Approximate values from a learned model for materials that may not exist (not first-principles results):

At the ML-HSE06 hybrid DFT level, Sb on Ge's site in Ag2GeS3 (Cmc21) (remark: further charges may be stable) shows an acceptor ionization energy (-1/0) of 1.01 eV.

According to ML-r2SCAN with HSE06 band edges, a vacant Ga site (Va_Ga) in tetragonal Ga(NpO₃)₃ (I4/mcm) (remark: further charges may be stable) has a transition level ε(0/+1) measured from the VBM of 0.81 eV.